Machine-learning estimates, not calculations

surrogate r2SCAN+rVV10 predicts that a P4_2/nmc HfO2(100)/P-4m2 AlGaAs2(100) [zincblende (110)] stack has a W_sep of 1.35 J/m^2.
surrogate r2SCAN+rVV10 predicts that a Pm-3m ScAl3(111)/Immm Li2PdO2(011) stack (remark: this method failed a lab check: work of separation) has a W_sep of 1.18 J/m^2.